ML-r2SCAN+rVV10 predicts that Ba5Sb4 (100) [Cmce] deposited on BaMgF4 (010) [Cmc21] (remark: this method failed a lab check) has a work of separation of 0.5 J/m². ML-r2SCAN+rVV10 gives Nb4AlC3 (0001) [P63/mmc] deposited on VNi3 (101) [I4/mmm] (remark: this method failed a lab check) a work of separation of 5.1 J/m². ML-r2SCAN+rVV10 predicts that GdGaO3 (001) [Pnma] deposited on K2Te (110) [Fm-3m] (remark: this method failed a lab check) has a work of separation of 0.7 J/m². ML-r2SCAN+rVV10 predicts that I4/mmm Hf3Te2(001) on R-3m PtTe(0001) (remark: this method failed a lab check) has a work of separation of 0.4 J/m². ML-r2SCAN+rVV10 gives SrO (100) [Fm-3m] deposited on CuCrO2 (1-102) [R-3m] (remark: this method failed a lab check) a work of separation of 1.1 J/m². ML-r2SCAN+rVV10 gives Sc2O3 (100) [Ia-3] deposited on Ti2AlN (0001) [P63/mmc] (remark: this method failed a lab check) a work of separation of 2.4 J/m². ML-r2SCAN+rVV10 gives BaNbO3 (110) [Pm-3m] deposited on BaSiF6 (10-10) [R-3m] (remark: this method failed a lab check) a work of separation of 0.9 J/m². ML-r2SCAN+rVV10 gives Co (0001) [P63/mmc] deposited on YPt2 (111) [Fd-3m], lattice match 3 (remark: this method failed a lab check) a work of separation of 3.7 J/m². ML-r2SCAN+rVV10 gives I4/mmm Ca4As2O(103) on Pm-3m BaSnO3(100) (remark: this method failed a lab check) a work of separation of 2.1 J/m². ML-r2SCAN+rVV10 predicts that F-43m LiAlGe(100) on Cmce CoGe2(201) (remark: this method failed a lab check) has a work of separation of 2.1 J/m². ML-r2SCAN+rVV10 predicts that TmAu (100) [Pm-3m] deposited on ZnS (10-10) [P63mc] (remark: this method failed a lab check) has a work of separation of 2.0 J/m². ML-r2SCAN+rVV10 predicts that W5Si3 (101) [I4/mcm] deposited on Cu2O (111) [Pn-3m] (remark: this method failed a lab check) has a work of separation of 3.0 J/m². ML-r2SCAN+rVV10 predicts that Na2S (111) [Fm-3m] deposited on CaSnSb2 (110) [I-42d] (remark: this method failed a lab check) has a work of separation of 0.4 J/m². ML-r2SCAN+rVV10 gives Ti (0001) [P63/mmc] deposited on Mg3P2 (110) [Ia-3] (remark: this method failed a lab check) a work of separation of 2.4 J/m². ML-r2SCAN+rVV10 predicts that WN (10-10) [P-6m2] deposited on ZrW2 (100) [Fd-3m] (remark: this method failed a lab check) has a work of separation of 4.0 J/m². ML-r2SCAN+rVV10 predicts that Rh (111) [Fm-3m] deposited on MoTe2 (0001) [P63/mmc] (remark: this method failed a lab check) has a work of separation of 1.6 J/m². ML-r2SCAN+rVV10 gives NaCl (100) [Fm-3m] deposited on SiO2 (01-11) [P3221] (remark: this method failed a lab check) a work of separation of 0.7 J/m². ML-r2SCAN+rVV10 gives MgBr2 (0001) [P-3m1] deposited on RbCl (100) [Fm-3m] (remark: this method failed a lab check) a work of separation of 0.2 J/m². ML-r2SCAN+rVV10 gives Fm-3m Cu(111) on F-43m BP(110) (remark: this method failed a lab check) a work of separation of 2.4 J/m². ML-r2SCAN+rVV10 predicts that BeSe (110) [F-43m] deposited on Ge2ON2 (100) [Cmc21] (remark: this method failed a lab check) has a work of separation of 1.9 J/m². ML-r2SCAN+rVV10 gives Ag (111) [Fm-3m] deposited on ZnSiAs2 (110) [I-42d] (remark: this method failed a lab check) a work of separation of 1.2 J/m². ML-r2SCAN+rVV10 predicts that MoC (10-10) [P-6m2] deposited on BaSnO3 (100) [Pm-3m], lattice match 3 (remark: this method failed a lab check) has a work of separation of 1.9 J/m². ML-r2SCAN+rVV10 predicts that Fm-3m PbS(100) on P63/mmc Ti(10-11) (remark: this method failed a lab check) has a work of separation of 3.1 J/m². ML-r2SCAN+rVV10 gives PdCoO2 (01-12) [R-3m] deposited on Sc5Ge3 (10-10) [P63/mcm], lattice match 2 (remark: this method failed a lab check) a work of separation of 3.6 J/m². ML-r2SCAN+rVV10 predicts that BaTe (100) [Fm-3m] deposited on LiAlSi (110) [F-43m], lattice match 2 (remark: this method failed a lab check) has a work of separation of 0.5 J/m². ML-r2SCAN+rVV10 gives YSi2 (11-20) [P6/mmm] deposited on LaSF (001) [P4/nmm] (remark: this method failed a lab check) a work of separation of 0.7 J/m². ML-r2SCAN+rVV10 gives NiSb2 (110) [Pnnm] deposited on SiO2 (100) [I-42d] (remark: this method failed a lab check) a work of separation of 1.4 J/m². ML-r2SCAN+rVV10 gives InTaO4 (010) [P2/c] deposited on NaCl (100) [Fm-3m] (remark: this method failed a lab check) a work of separation of 0.6 J/m². ML-r2SCAN+rVV10 predicts that LaAlO3 (01-12) [R-3c] deposited on GaAs (100) [F-43m], lattice match 2 (remark: this method failed a lab check) has a work of separation of 1.5 J/m². ML-r2SCAN+rVV10 gives Fm-3m KF(100) on Pm-3n V3Si(111) (remark: this method failed a lab check) a work of separation of 1.0 J/m². ML-r2SCAN+rVV10 gives 4H SiC (10-10) deposited on SrO2 (001) [I4/mmm] (remark: this method failed a lab check) a work of separation of 2.4 J/m². ML-r2SCAN+rVV10 predicts that TiSb2 (101) [I4/mcm] deposited on Ba3SnO (100) [Pm-3m] (remark: this method failed a lab check) has a work of separation of 1.4 J/m².